ML-r2SCAN meta-GGA gives La dissolved in Co at 550 K a GB segregation free energy of -1.98 eV.
ML-r2SCAN+U+rVV10 gives indium manganese tin bromide (InMnSnBr6) (P312) an effective mass of a hole (m*_h) of 1.22 m0.
ML-r2SCAN meta-GGA gives amorphous C73Ba18Al9 oxide (remark: a learned potential made the glass) a static relative permittivity ε_r of 7.07.
ML-r2SCAN meta-GGA gives Mg2GeSiN4 (Pc) (temperature: 300) an isotope-pure κ_ph at room temperature, averaged over directions (BTE, r2SCAN) of 62 W m-1 K-1.